# Properties predicted by machine learning for real and hypothetical materials

formula  symmetry  functional  remark  result
TiW(110) [Fd-3m] [bcc (110)]/HfSiO4(100) [I4_1/amd] contact  -  ML-r2SCAN+rVV10 with HSE06 band edges  this method failed a lab check  electron Schottky barrier 2.15 eV
MgZn2Se3  Imm2  ML-r2SCAN+rVV10  -  bulk modulus 61 GPa